Surrogate-model predictions

| formula | space group | system | method | reaction energy gain for Co_i(-1) + Li_i(-1) → Co_i–Li_i(-2) [eV] |
|---|---|---|---|---|
| monoclinic HfO2 | P21/c | interstitial Co next to interstitial Li | ML-estimated HSE06 | 0.25 |